# Values estimated by a neural network for real and hypothetical materials (not simulated directly)

Zn₂YNbO₆ (space group C2/m); ML-r²SCAN; bulk modulus of elasticity 151 GPa
Si₄S₅ (space group I4/m); ML-r²SCAN+rVV10; bulk modulus of elasticity 34 GPa
Hf₂TiSi₄Ir₂Au₂ (space group Immm); ML-r²SCAN; bulk modulus of elasticity 184 GPa
La₃Zn₂In₄ (space group C2/m); ML-r²SCAN; bulk modulus of elasticity 55 GPa